Surrogate-model predictions

formula	symmetry	case	functional	binding energy (positive if they attract) (Ga_O(-1) + Ti_Zr(-1) → Ga_O–Ti_Zr(-2)) [eV]
monoclinic ZrO2	P21/c	Ga on O's site next to Ti on Zr's site	ML-estimated HSE06	0.68